Estimated by a model fitted to DFT

{"formula": "zinc-blende CdTe", "sg": "F-43m", "case": "As on Te's site next to Mg on Cd's site", "xc": "ML-predicted hybrid DFT (HSE06)", "binding energy Eb (energy cost of separating the pair) for As_Te⁻ + Mg_Cd⁰ ⇌ (As_Te–Mg_Cd)⁻ [eV]": 0.16}
{"formula": "ordered Hf0.5Zr0.5O2", "sg": "Pc, no. 7", "case": "rhenium-silicon pair (Re_Hf–Si_Zr), long-range-ordered alloy", "xc": "surrogate hybrid DFT (HSE06)", "binding energy Eb (energy cost of separating the pair) for Re_Hf⁺ + Si_Zr⁰ ⇌ (Re_Hf–Si_Zr)⁺ [eV]": 0.27}
{"formula": "2H-WS2", "case": "fluorine-sodium pair (F_i–Na_i)", "xc": "ML-hybrid DFT (HSE06)", "binding energy Eb (energy cost of separating the pair) for Fermi energy at the conduction band edge [eV]": 0.62}
{"formula": "HfSiO4", "sg": "I41/amd", "case": "Mo on Hf's site next to P on Si's site", "xc": "ML-predicted hybrid DFT (HSE06)", "binding energy Eb (energy cost of separating the pair) for Mo_Hf²⁻ + P_Si³⁻ ⇌ (Mo_Hf–P_Si)⁵⁻ [eV]": -0.62}
{"formula": "ZB InP", "case": "lanthanum-oxygen pair (La_In–O_P)", "xc": "estimated hybrid DFT (HSE06)", "binding energy Eb (energy cost of separating the pair) for La_In⁰ + O_P⁺ ⇌ (La_In–O_P)⁺ [eV]": 0.71}
{"formula": "diamond cubic Si", "case": "fluorine-hydrogen pair (F_i–H_i)", "xc": "ML-hybrid DFT (HSE06)", "binding energy Eb (energy cost of separating the pair) for neutral pair from neutral constituents [eV]": 2.07}
{"formula": "α-Al2O3", "case": "zinc-oxygen pair (Zn_Al–O_i)", "xc": "surrogate hybrid DFT (HSE06)", "binding energy Eb (energy cost of separating the pair) for Zn_Al⁻ + O_i⁰ ⇌ (Zn_Al–O_i)⁻ [eV]": 0.25}
{"formula": "h-BN", "case": "lutetium-fluorine pair (Lu_B–F_i)", "xc": "surrogate hybrid DFT (HSE06)", "binding energy Eb (energy cost of separating the pair) for Lu_B⁰ + F_i⁻ ⇌ (Lu_B–F_i)⁻ [eV]": 1.5}
{"formula": "beta-Ga2O3", "sg": "C2/m, no. 12", "case": "molybdenum-vacancy pair (Mo_Ga–V_O)", "xc": "estimated hybrid DFT (HSE06)", "binding energy Eb (energy cost of separating the pair) for Mo_Ga⁰ + V_O²⁺ ⇌ (Mo_Ga–V_O)²⁺ [eV]": 0.27}
{"formula": "w-AlN", "case": "boron-oxygen pair (B_Al–O_N)", "xc": "ML-predicted hybrid DFT (HSE06)", "binding energy Eb (energy cost of separating the pair) for Fermi energy at the valence band edge [eV]": 0.19}
{"formula": "monoclinic ZrO2", "sg": "P21/c", "case": "B on Zr's site next to Li on Zr's site", "xc": "estimated hybrid DFT (HSE06)", "binding energy Eb (energy cost of separating the pair) for B_Zr⁰ + Li_Zr⁰ ⇌ (B_Zr–Li_Zr)⁰ [eV]": 1.44}
{"formula": "periclase (MgO)", "case": "scandium-nitrogen pair (Sc_Mg–N_i)", "xc": "ML-predicted hybrid DFT (HSE06)", "binding energy Eb (energy cost of separating the pair) for Fermi energy at mid-gap [eV]": 0.95}
{"formula": "ZrSiO4", "sg": "I41/amd", "case": "K on Si's site next to Mg on Zr's site", "xc": "ML-predicted hybrid DFT (HSE06)", "binding energy Eb (energy cost of separating the pair) for K_Si⁺ + Mg_Zr⁻ ⇌ (K_Si–Mg_Zr)⁰ [eV]": 2.28}
{"formula": "bixbyite In2O3", "sg": "Ia-3", "case": "Cd on In's site next to Mg on In's site", "xc": "ML-estimated hybrid DFT (HSE06)", "binding energy Eb (energy cost of separating the pair) for Cd_In⁺ + Mg_In⁰ ⇌ (Cd_In–Mg_In)⁺ [eV]": 1.12}
{"formula": "InGaZnO4", "sg": "P2/m", "case": "Cd on Ga's site next to La on Ga's site, an ordered alloy", "xc": "ML-predicted hybrid DFT (HSE06)", "binding energy Eb (energy cost of separating the pair) for Fermi energy at mid-gap [eV]": 0.07}
{"formula": "CuAu-type In0.5Ga0.5As", "case": "germanium-silicon pair (Ge_Ga–Si_In), long-range-ordered alloy", "xc": "ML-predicted hybrid DFT (HSE06)", "binding energy Eb (energy cost of separating the pair) for neutral pair from neutral constituents [eV]": -0.3}
{"formula": "cubic BAs", "case": "magnesium-niobium pair (Mg_B–Nb_B)", "xc": "ML-hybrid DFT (HSE06)", "binding energy Eb (energy cost of separating the pair) for Fermi energy at mid-gap [eV]": 0.51}
{"formula": "3C-SiC", "sg": "F-43m, no. 216", "case": "fluorine-indium pair (F_C–In_C)", "xc": "ML-hybrid DFT (HSE06)", "binding energy Eb (energy cost of separating the pair) for F_C⁺ + In_C⁻ ⇌ (F_C–In_C)⁰ [eV]": 1.97}
{"formula": "diamond (C)", "case": "zirconium-oxygen pair (Zr_C–O_i)", "xc": "ML-estimated hybrid DFT (HSE06)", "binding energy Eb (energy cost of separating the pair) for neutral pair from neutral constituents [eV]": 1.38}
{"formula": "zinc-blende GaAs", "case": "nickel-chromium pair (Ni_Ga–Cr_i)", "xc": "ML-estimated hybrid DFT (HSE06)", "binding energy Eb (energy cost of separating the pair) for Ni_Ga⁻ + Cr_i⁺ ⇌ (Ni_Ga–Cr_i)⁰ [eV]": 0.59}
{"formula": "cubic ZnSe", "case": "hafnium-nitrogen pair (Hf_Zn–N_Se)", "xc": "estimated hybrid DFT (HSE06)", "binding energy Eb (energy cost of separating the pair) for Hf_Zn²⁺ + N_Se⁻ ⇌ (Hf_Zn–N_Se)⁺ [eV]": 1.19}
{"formula": "beta-Si3N4", "case": "germanium-tin pair (Ge_Si–Sn_Si)", "xc": "estimated hybrid DFT (HSE06)", "binding energy Eb (energy cost of separating the pair) for Ge_Si⁰ + Sn_Si⁰ ⇌ (Ge_Si–Sn_Si)⁰ [eV]": -0.09}
{"formula": "anatase TiO2", "sg": "I41/amd, no. 141", "case": "lithium-lithium pair (Li_Ti–Li_i)", "xc": "ML-predicted hybrid DFT (HSE06)", "binding energy Eb (energy cost of separating the pair) for Li_Ti³⁻ + Li_i⁺ ⇌ (Li_Ti–Li_i)²⁻ [eV]": 0.78}
{"formula": "zincite (ZnO)", "case": "silver-iodine pair (Ag_Zn–I_O)", "xc": "estimated hybrid DFT (HSE06)", "binding energy Eb (energy cost of separating the pair) for Ag_Zn⁰ + I_O⁺ ⇌ (Ag_Zn–I_O)⁺ [eV]": 0.74}
{"formula": "sinoite (Si2N2O)", "case": "iodine-vacancy pair (I_N–V_Si)", "xc": "ML-estimated hybrid DFT (HSE06)", "binding energy Eb (energy cost of separating the pair) for I_N⁰ + V_Si²⁻ ⇌ (I_N–V_Si)²⁻ [eV]": 6.14}
{"formula": "wurtzite BeO", "case": "boron-copper pair (B_Be–Cu_i)", "xc": "surrogate hybrid DFT (HSE06)", "binding energy Eb (energy cost of separating the pair) for B_Be²⁻ + Cu_i⁻ ⇌ (B_Be–Cu_i)³⁻ [eV]": 3.24}
{"formula": "monoclinic HfO2", "sg": "P21/c", "case": "Be on Hf's site next to Mg on Hf's site", "xc": "ML-predicted hybrid DFT (HSE06)", "binding energy Eb (energy cost of separating the pair) for Be_Hf⁰ + Mg_Hf⁰ ⇌ (Be_Hf–Mg_Hf)⁰ [eV]": 1.46}
{"formula": "zinc-blende ZnS", "case": "aluminum-lithium pair (Al_Zn–Li_Zn)", "xc": "ML-hybrid DFT (HSE06)", "binding energy Eb (energy cost of separating the pair) for Al_Zn⁺ + Li_Zn⁻ ⇌ (Al_Zn–Li_Zn)⁰ [eV]": 0.49}
{"formula": "rhombohedral LaAlO3", "sg": "R-3c", "case": "S on O's site next to interstitial O", "xc": "estimated hybrid DFT (HSE06)", "binding energy Eb (energy cost of separating the pair) for neutral pair from neutral constituents [eV]": 0.43}
{"formula": "quartz (SiO2)", "sg": "P3221, no. 154", "case": "phosphorus-carbon pair (P_O–C_i)", "xc": "estimated hybrid DFT (HSE06)", "binding energy Eb (energy cost of separating the pair) for P_O⁺ + C_i⁺ ⇌ (P_O–C_i)²⁺ [eV]": 2.63}
{"formula": "diamond-cubic Ge", "case": "indium-nitrogen pair (In_Ge–N_i)", "xc": "ML-predicted hybrid DFT (HSE06)", "binding energy Eb (energy cost of separating the pair) for Fermi energy at the valence band edge [eV]": 0.75}
{"formula": "zinc-blende Si0.5Ge0.5", "case": "cobalt-fluorine pair (Co_i–F_i), long-range-ordered alloy", "xc": "estimated hybrid DFT (HSE06)", "binding energy Eb (energy cost of separating the pair) for Co_i⁺ + F_i⁻ ⇌ (Co_i–F_i)⁰ [eV]": 0.62}